# Neural-network predictions for possibly hypothetical materials (not first-principles results)

When a-Ge–Si–Te–S (16 at.% Ge, 10 at.% Si, 27 at.% Te and 47 at.% S) is calculated with ML-r2SCAN+rVV10 (remark: a learned potential made the glass), the formation energy is -0.27 eV/atom.
When a-Ga–Ge–Te–Se (56 at.% Ga, 10 at.% Ge, 13 at.% Te and 21 at.% Se) is calculated with ML-r2SCAN+rVV10 (remark: a learned potential made the glass), the formation energy is -0.21 eV/atom.
When amorphous Zn73Sb19Ge8 oxide is calculated with ML-r2SCAN+rVV10 (remark: a learned potential made the glass), the formation energy is -1.61 eV/atom.
When a-HfBAlOx (Hf:B:Al = 71:21:8) is calculated with ML-r2SCAN+rVV10 (remark: a learned potential made the glass), the formation energy is -3.47 eV/atom.
When amorphous lanthanum aluminum oxide (La0.53Al0.47O1.5) is calculated with ML-r2SCAN+rVV10 (remark: a learned potential made the glass), the formation energy is -3.52 eV/atom.
When amorphous Ga29As7Mn8Se56 is calculated with ML-r2SCAN+rVV10 (remark: a learned potential made the glass), the formation energy is -0.54 eV/atom.
We ran ML-r2SCAN+rVV10 on amorphous W50Si50 oxide (remark: a learned potential made the glass) and found that its formation energy is -2.51 eV/atom.
When a-Zn-Sc-Al-O-N (cation ratio Zn:Sc:Al = 72:25:3, N/(N+O) = 0.15) is calculated with ML-r2SCAN+rVV10 (remark: a learned potential made the glass), the formation energy is -2.01 eV/atom.
When a-BPLaOx (B:P:La = 72:14:14) is calculated with ML-r2SCAN+rVV10 (remark: a learned potential made the glass), the formation energy is -2.72 eV/atom.
We ran ML-r2SCAN+rVV10 on amorphous Ir71W29 oxide (remark: a learned potential made the glass) and found that its formation energy is -1.62 eV/atom.
We ran ML-r2SCAN+rVV10 on a-Ge–Se–S (36 at.% Ge, 51 at.% Se and 13 at.% S) (remark: a learned potential made the glass) and found that its formation energy is -0.20 eV/atom.
We ran ML-r2SCAN+rVV10 on a-TeTaOx (Te:Ta = 60:40) (remark: a learned potential made the glass) and found that its formation energy is -1.93 eV/atom.
We ran ML-r2SCAN+rVV10 on amorphous Ta73Hf17Zr10 oxide (remark: a learned potential made the glass) and found that its formation energy is -3.19 eV/atom.
When a-InSnAlOx (In:Sn:Al = 43:41:16) is calculated with ML-r2SCAN+rVV10 (remark: a learned potential made the glass), the formation energy is -1.98 eV/atom.
We ran ML-r2SCAN meta-GGA on Nb–Zr–Ta amorphous alloy (38 at.% Nb, 33 at.% Zr and 29 at.% Ta) (remark: a learned potential made the glass) and found that its formation energy is 0.19 eV/atom.
We ran ML-r2SCAN+rVV10 on a-In-Zn-Sn-O (cation ratio In:Zn:Sn = 63:19:18) (remark: a learned potential made the glass) and found that its formation energy is -1.74 eV/atom.